Within ML-r²SCAN+rVV10 with HSE06 band edges, the yttrium disilicate (110)/lead(001) interface is found to have an electron barrier height of 2.58 eV. the lithium aluminate (100)/chromium(110) interface was studied in ML-r²SCAN+rVV10 with HSE06 band edges, where its electron barrier height equals 2.15 eV. the yttrium oxyfluoride (0001)/rhenium(0001) interface was studied in ML-r²SCAN+rVV10 with HSE06 band edges, where its electron barrier height equals 2.97 eV. the strontium orthotitanate (001)/ruthenium(0001) interface was studied in ML-r²SCAN+rVV10 with HSE06 band edges, where its electron barrier height equals 0.83 eV. Within ML-r²SCAN+rVV10 with HSE06 band edges, the Ca-ended calcium stannate (010)/iridium(111) interface is found to have an electron barrier height of 1.00 eV. the boron oxide (01−11)/lead(001) interface was studied in ML-r²SCAN+rVV10 with HSE06 band edges, where its electron barrier height equals 2.64 eV. Within ML-r²SCAN+rVV10 with HSE06 band edges, the Sr-ended strontium hafnate (101)/CuAu(101) interface is found to have an electron barrier height of 2.98 eV. the lithium fluoride (110)/chromium(110) interface was studied in ML-r²SCAN+rVV10 with HSE06 band edges, where its electron barrier height equals 5.23 eV. the potassium magnesium fluoride (110)/AgMg(110) interface was studied in ML-r²SCAN+rVV10 with HSE06 band edges, where its electron barrier height equals 2.58 eV. CuPd(110) on In2O3(0001) (corundum structure) was studied in ML-r²SCAN+rVV10 with HSE06 band edges, where its electron barrier height equals 0.15 eV. Within ML-r²SCAN+rVV10 with HSE06 band edges, the magnesium gallate (001)/vanadium(110) interface is found to have an electron barrier height of 0.73 eV. Within ML-r²SCAN+rVV10 with HSE06 band edges, the tungsten trioxide (001)/thallium(0001) interface is found to have an electron barrier height of 0.28 eV. Zr(0001) on LiAlO2(100) (γ-LiAlO2 structure) was studied in ML-r²SCAN+rVV10 with HSE06 band edges, where its electron barrier height equals 1.70 eV. Within ML-r²SCAN+rVV10 with HSE06 band edges, the niobium pentoxide (111)/magnesium(0001) interface is found to have an electron barrier height of 0.26 eV. the sodium oxide (111)/tantalum(110) interface was studied in ML-r²SCAN+rVV10 with HSE06 band edges, where its electron barrier height equals 2.33 eV. Within ML-r²SCAN+rVV10 with HSE06 band edges, the La-ended lanthanum oxyorthosilicate (010)/sodium(110) interface is found to have an electron barrier height of 1.28 eV.